ML-r2SCAN+rVV10 gives amorphous Ta60Si21Fe19 oxide (remark: a learned potential made the glass) a formation energy of -2.9 eV/atom.

ML-r2SCAN+rVV10 gives amorphous Ti67Te14Nb11Ta8 oxide (remark: a learned potential made the glass) a formation energy of -2.9 eV/atom.